A fitted model's guesses for real and hypothetical materials (not calculations)

When monolayer HfSe₂ supported on Ta₂Se is calculated with ML-r²SCAN+rVV10 with HSE06 band edges (remark: this method failed a lab check), the electron injection barrier is 0.18 eV.
When Cs₇AgPb₈ in Pa-3 (T = 300 K) is calculated with ML-r²SCAN+rVV10, the lattice thermal conductivity without isotope scattering is 0.240 W/(m·K).
We ran ML-HSE06 on a learned potential's paths on Naᵢ diffusion in Na₂GeP₂ in Ibam (ion charge: 2, path: the easiest) and found that its migration energy ΔEm is 0.19 eV.
When amorphous Bi58P23Pb19 oxide is calculated with ML-r²SCAN+rVV10 (remark: a learned potential made the glass), the energy of formation is -1.70 eV per atom.
When the Ag–Sn antisite pair in Ag₃SnP₇ in P2₁/m (charge: 0) is calculated with ML-r²SCAN, the total energy change on exchanging the positions of two nearby atoms is 0.69 eV.
When a neutral Se-site vacancy in MgSb₂Se₄ in R-3m (Se-rich limit) is calculated with ML-r²SCAN+rVV10, the formation enthalpy is 1.95 eV.
When a neutral Y vacancy in Y2Zn3 in Immm (Y-rich) is calculated with ML-r²SCAN, the formation enthalpy is 2.60 eV.
We ran ML-r²SCAN on Sc4Pt2AuPd in R-3m and found that its estimated band gap Eg is 0.00 eV.